# Estimates from a network trained on simulations for materials that may not exist (not simulated directly)

[ML-r2SCAN] barium gallate (BaGa₂O₄) (space group R3c, no. 161): isochoric specific heat at 298 K = 0.40 J/(g K)
[ML-r2SCAN] cubic Mg₃B₇O₁₃Br: isochoric specific heat at 298 K = 0.73 J/(g K)
[ML-r2SCAN] HfTi2Cu2Ge2Te2O18 (space group C2/c): isochoric specific heat at 298 K = 0.45 J/(g K)
[ML-r2SCAN+U] CrSrB₃O₇ (space group Cmme, no. 67): isochoric specific heat at 298 K = 0.60 J/(g K)
[ML-r2SCAN+U] HgKF₃ (space group Pm3̄m, no. 221): isochoric specific heat at 298 K = 0.39 J/(g K)
[ML-r2SCAN] Ag₃MnMg (space group Pna2₁, no. 33): isochoric specific heat at 298 K = 0.30 J/(g K)
[ML-r2SCAN] Al₃La₄B₂ (space group P2₁/c, no. 14): isochoric specific heat at 298 K = 0.31 J/(g K)
[ML-r2SCAN] NbBiPtO₆ (space group P4₂nm, no. 102): isochoric specific heat at 298 K = 0.30 J/(g K)
[ML-r2SCAN] Ga₃Na₄Si₃O₁₂F (space group P4̄3n, no. 218): isochoric specific heat at 298 K = 0.68 J/(g K)
[ML-r2SCAN+rVV10] potassium peroxide (K₂O₂) (space group Immm, no. 71): isochoric specific heat at 298 K = 0.80 J/(g K)
[ML-r2SCAN] AuLiBa₂O₄ (space group P4/mmm, no. 123): isochoric specific heat at 298 K = 0.31 J/(g K)
[ML-r2SCAN] RhYP (space group P6̄m2, no. 187): isochoric specific heat at 298 K = 0.31 J/(g K)
[ML-r2SCAN] Au₆Ge₅ (space group C2/m, no. 12): isochoric specific heat at 298 K = 0.17 J/(g K)
[ML-r2SCAN+U] C₁₈H₂₀Br₂N₄O₆ (space group P1̄, no. 2): isochoric specific heat at 298 K = 0.87 J/(g K)
[ML-r2SCAN] BiMgAg₄Si₄O₁₂Cl (space group I4̄, no. 82): isochoric specific heat at 298 K = 0.42 J/(g K)
[ML-r2SCAN+U+rVV10] GaReCl3 (space group C2/m): isochoric specific heat at 298 K = 0.32 J/(g K)
[ML-r2SCAN] Ti₂SrMgO₆ (space group R3, no. 146): isochoric specific heat at 298 K = 0.63 J/(g K)
[ML-r2SCAN] Ca₄GeBi (space group C2/c, no. 15): isochoric specific heat at 298 K = 0.33 J/(g K)
[ML-r2SCAN+U+rVV10] MgBaH₄ (space group I4̄, no. 82): isochoric specific heat at 298 K = 0.49 J/(g K)
[ML-r2SCAN+rVV10] GaBiS₃ (space group Ama2, no. 40): isochoric specific heat at 298 K = 0.31 J/(g K)
[ML-r2SCAN] Pd₃V₂Se₈ (space group Pbam, no. 55): isochoric specific heat at 298 K = 0.28 J/(g K)
[ML-r2SCAN] HgPbS3 (space group Pnma): isochoric specific heat at 298 K = 0.23 J/(g K)
[ML-r2SCAN] Ni₆V₇ (space group R3̄m, no. 166): isochoric specific heat at 298 K = 0.41 J/(g K)
[ML-r2SCAN] CuNd₄O₇ (space group C2/m, no. 12): isochoric specific heat at 298 K = 0.34 J/(g K)